Surrogate-model predictions

monoclinic HfO2, Ag substituting for Hf next to N at an O site by estimated HSE06 -> binding energy (positive if they attract) (Ag_Hf(-1) + N_O(+2) → Ag_Hf–N_O(+1)) 3.12 eV
cuprite (Cu2O), one Ba atom in place of a host Cu atom in the first coordination shell of the P-on-O substitution by ML-estimated HSE06 -> binding energy with the Fermi level at the valence band's top 0.22 eV
zinc-blende GaAs (space group F-43m), complex of Lu occupying one Ga site and O at an interstitial site at nearest-neighbour separation by estimated HSE06 -> pair binding energy (Lu_Ga(0) + O_i(0) → Lu_Ga–O_i(0)) 0.34 eV
zinc-blende InP, substitutional Ca on the In site in the first coordination shell of P at a site normally held by In by surrogate HSE06 -> binding energy at E_F = the conduction band's bottom 0.27 eV